Estimates, from a fitted model

Columns: ML-estimated volume per atom [Å³]; ML-estimated coefficient of linear thermal expansion [10⁻⁶/K]; ML-estimated coefficient of thermal conductivity [W/(m K)]; ML-estimated heat of formation [eV per atom]
La<sub>2</sub>PBrO<sub>4</sub> is 17.3 12.1 2.83 -3.2
Co<sub>3</sub>Be<sub>6</sub>V<sub>5</sub>O<sub>16</sub>F is 9.4 8.3 6.2 -2.5
C<sub>6</sub>S<sub>2</sub>IOF<sub>2</sub> is 17.2 27.3 1.85 -0.27
CoVH<sub>5</sub>CNO<sub>3</sub> is 9.5 15.8 2.07 -0.9
Ti<sub>3</sub>SiH is 13.2 10.1 15.2 -0.59
KTa<sub>4</sub>Br<sub>11</sub> is 27 24.6 1.29 -1.2
Y<sub>2</sub>Ti<sub>2</sub>Te<sub>2</sub>O<sub>5</sub> is 17.2 12.4 2.39 -2.9
orthorhombic CdKO<sub>4</sub>P (No. 33) is 14.4 14.8 1.79 -2.3
Tl<sub>2</sub>H<sub>2</sub>C<sub>3</sub>S<sub>2</sub>O<sub>7</sub>F<sub>6</sub> is 14.3 30.7 0.87 -1.4
Tl<sub>2</sub>SbBr<sub>6</sub> is 33 32.3 0.56 -0.76
Nb<sub>8</sub>H<sub>2</sub>O<sub>8</sub>Te<sub>3</sub>S<sub>2</sub> is 15.2 10.0 3.26 -1.8
SrSe<sub>3</sub> is 26 17.2 1.16 -1.1
Ba<sub>3</sub>Ag<sub>2</sub>P<sub>4</sub>O<sub>14</sub> is 15.4 13.7 1.30 -2.6
PrMnYLuO6 (P-1) is 13.0 9.0 2.02 -3.4
Na<sub>2</sub>ReI<sub>6</sub> is 37 29.7 0.59 -0.67
monoclinic NbCu<sub>0.99</sub>Ba<sub>0.01</sub>O<sub>3</sub> (No. 12) is 13.7 7.6 1.97 -2.2